Calculated results with some random noise added

approximate r²SCAN predicts that Ti hopping between interstitial positions in scandium oxide in Ia-3, no. 206 (bixbyite, q = +2, unpaired electrons: 2) has an energy barrier for three-dimensional migration of 1.76 eV.
approximate r²SCAN gives migration of the S_O–V_O pair in strontium titanate in I4/mcm, no. 140 (tetragonal, q = +2) an energy barrier for three-dimensional migration of 0.73 eV.
approximate r²SCAN predicts that K hopping between interstitial positions in magnesium oxide in Fm-3m, no. 225 (rock-salt, q = +1) (remark: The lowest form's or the saddle's largest moves, in the smaller cell and then in HSE06, add up to over 0.8 Å, so HSE06's value is less sure) has an energy barrier for three-dimensional migration of 0.69 eV.
approximate r²SCAN gives Mo hopping between interstitial positions in disilicon dinitride oxide in Cmc2_1, no. 36 (orthorhombic, q = +2, unpaired electrons: 4) a migration energy barrier along the [0 0 1] direction of 0.6 eV.
approximate HSE06 gives Al hopping between interstitial positions in lithium tantalate in R3c, no. 161 (rhombohedral, q = +3) a migration energy barrier E_m parallel to the (0 0 1) plane of 2.77 eV.
approximate r²SCAN gives N migration by the interstitial mechanism in Ta in Im-3m (bcc) an energy barrier for three-dimensional migration of 1.46 eV.
approximate HSE06 gives Hf hopping between interstitial positions in beryllium oxide in P6_3mc, no. 186 (wurtzite, q = +4) a migration energy barrier E_m parallel to the (0 0 1) plane of 2.15 eV.
approximate r²SCAN predicts that Ag hopping between interstitial positions in alumina in R-3c, no. 167 (corundum, q = +2, unpaired electrons: 1) has an energy barrier for three-dimensional migration of 1.51 eV.
approximate r²SCAN predicts that H migration by the interstitial mechanism in BAs in F-43m (zinc-blende, charge -1) has an energy barrier for three-dimensional migration of 0.95 eV.
approximate HSE06 gives La migration by the interstitial mechanism in AlN in P63mc (wurtzite, charge +3) (remark: In r2SCAN a form with the displaced host atom further from the guest, or the host further rearranged, lies up to 1.0 eV below the lowest compact form) a migration energy barrier E_m parallel to the (0 0 1) plane of 1.97 eV.
approximate r²SCAN gives H hopping between interstitial positions in zinc telluride in F-43m, no. 216 (zinc-blende, q = -1) an energy barrier for three-dimensional migration of 1.38 eV.
approximate r²SCAN gives migration of the Ag_Ni–V_Ni pair in nickel monosilicide in Pnma, no. 62 (orthorhombic) an energy barrier for three-dimensional migration of 2.07 eV.
approximate HSE06 gives As hopping between interstitial positions in hafnium silicate in I4_1/amd, no. 141 (zircon-type, q = -1) a migration energy barrier along the [0 0 1] direction of 0.73 eV.
approximate r²SCAN gives Hf hopping between interstitial positions in silicon carbide in P6_3mc, no. 186 (4H, q = 0) (remark: The lowest form's or the saddle's largest moves, in the smaller cell and then in HSE06, add up to over 0.8 Å, so HSE06's value is less sure) a migration energy barrier E_m parallel to the (0 0 1) plane of 2.07 eV.
approximate HSE06 gives Ca hopping between interstitial positions in tungsten disulfide in P6_3/mmc, no. 194 (bulk 2H, q = +2) (remark: r2SCAN's barrier changed by -0.29 eV from the smaller supercell to the larger, so it may not be converged in the cell's size) a migration energy barrier E_m parallel to the (0 0 1) plane of 1.77 eV.
approximate HSE06 gives Ni migration by the interstitial mechanism in GeO2 in P42/mnm (rutile, charge +2, unpaired electrons: 2) (remark: By the program's test, r2SCAN's top is a crossing of two electronic states, and not a smooth saddle) a migration energy barrier along the [0 0 1] direction of 0.8 eV.